Output of a DFT surrogate for known or invented materials (not calculations).

crystal, symmetry, system, method, remark, result
CdS, Fm-3m, "Cd interstitial migration, ion charge: 2, path: the easiest", ML-r2SCAN on a learned potential's paths, -, E_mig 0.26 eV
Nb2CS2 contact to WSi2N4 monolayer, -, -, ML-r2SCAN+rVV10 with HSE06 band edges, this method failed a lab check, n-SBH 2.37 eV
amorphous Ge45Si14Sb8Te23Se10, -, -, an ML model of a learned potential, -, specific mass 4.81 g/cm³
Sr2PtAu3, Pmm2, -, ML-DFT (r2SCAN), -, bulk modulus B0 65 GPa
C3H5Cl3MnN2, C2/c, -, ML-r2SCAN+rVV10, -, electron band mass 12.4 m₀
YPuThCo4B6, Ima2, -, ML-DFT (r2SCAN), -, bulk modulus B0 170 GPa
MoNi5Rh6, Cmmm, -, ML-DFT (PBEsol), -, resistivity ρ at 300 K 16.8 μΩ cm
LaIr3Si7, R-3c, "La migration by the interstitial mechanism, charge: 2, path: the easiest", ML-HSE06 on a learned potential's paths, -, E_mig 1.56 eV
amorphous Al54As5Te41, -, -, ML-r2SCAN with HSE06's shift, a learned potential made the glass; this method failed a lab check, predicted Eg (Tauc) 1.60 eV
amorphous Si53Mg21Hf16S10 oxide, -, -, ML-r2SCAN with HSE06's shift, a learned potential made the glass; this method failed a lab check, predicted Eg (Tauc) 6.34 eV
Ca2Mg2TiBe2P8, P21/c, -, ML-TASK, -, predicted band gap 0.80 eV
SrY5Zn6, Cmmm, -, ML-DFT (r2SCAN), -, shear modulus G 34.8 GPa
4H-SiC/a-Sc0.8Ge0.2O1.6 interface, -, -, ML-r2SCAN with hybrid band edges, a learned potential made the glass; this method failed a lab check, conduction-edge offset (insulator relative to the semiconductor) 0.71 eV
Zn3In2Se6, R3, Mg-on-In substitution (Mg_In), ML-r2SCAN+rVV10 with HSE06 band edges, further charges may be stable, (-/0) defect level above the top of the valence band 0.31 eV
Ge3B2C6, Fmm2, -, ML-DFT (r2SCAN), -, resistivity ρ at 300 K 14.8 μΩ cm
amorphous W0.79Mg0.16Ba0.05O0.66N1.28, -, -, ML-r2SCAN with HSE06's shift, a learned potential made the glass; this method failed a lab check, predicted Eg (Tauc) 2.84 eV
Ca3HfRuO7, Pmm2, -, ML-hybrid DFT (HSE06), -, predicted band gap 1.19 eV
a-SiO2/a-HfO2 interface with Lu–Gd oxide interlayer (cation ratio 75:25), -, -, ML-DFT (r2SCAN), a learned potential made the glass; this method failed a lab check; the HfO2 is largely crystalline, ΔVt -0.292 V
Ba3InSe4Br, I4/mcm, K on Ba's site, ML-r2SCAN+rVV10 with HSE06 band edges, further charges may be stable, (-/0) defect level above the top of the valence band 0.62 eV
amorphous As5Sb8Se87, -, -, ML-r2SCAN+rVV10, a learned potential made the glass, formation energy per atom 0.04 eV per atom
NiAl(110) on top of OsO2(110) (rutile structure), -, -, ML-r2SCAN+rVV10, this method failed a lab check, work of separation (WoS) 2.54 J m-2
Ba5(VO4)3F apatite, -, "F interstitial migration, ion charge: -1, path: the easiest", ML-HSE06 on a learned potential's paths, -, E_mig 0.26 eV
monolayer PbI2 on ZrSiTe, -, -, ML-r2SCAN+rVV10, -, unrelaxed W_sep 0.19 J m-2
C, P6_3/mmc, dilute Ge solute, ML-r2SCAN+rVV10, -, enthalpy of dissolution of the solute from its elemental form 6.00 eV
InP/In0.6875Al0.125Ga0.1875As heterojunction (substrate: GaAs0.375Sb0.625(001)), -, -, ML-HSE06 with spin–orbit coupling, this method failed a lab check, valence band offset ΔEv (positive if lower in the second layer) -0.35 eV
F-43m AlSb(110) on F-43m BAs(110), -, -, ML-r2SCAN+rVV10 with HSE06 band edges, -, valence band offset ΔEv (positive if lower in the substrate) -0.31 eV
InGaAs (25% In)/InAlAs (81.25% In) heterojunction (substrate: In0.5Al0.5As(001)), -, -, ML-HSE06 with spin–orbit coupling, this method failed a lab check, conduction band offset ΔEc (positive if lower in the first layer) 0.03 eV
ScHS, P6_3/mmc, "migration of the S vacancy, ion charge: -2, path: the easiest", ML-HSE06 on a learned potential's paths, -, E_mig 2.28 eV
C26H28O4(010) surface, P-1, -, ML-r2SCAN+rVV10, -, ionization potential 5.14 eV
Ra2CrTaSe6, P6_3/mmc, -, "ML-r2SCAN, with PBEsol+U's ε∞", -, ε(0) 30.1
Sc3Tl3GeSe10, Cmc2_1, -, ML-G0W0 with spin-orbit coupling, -, predicted band gap 1.22 eV
SrHf0.5Ge0.5O3/SrSnO3 heterojunction (substrate: SrSnO3(001)), -, -, an ML model of a dielectric-dependent hybrid with spin–orbit coupling, this method failed a lab check, valence band offset ΔEv (positive if lower in the second layer) 0.28 eV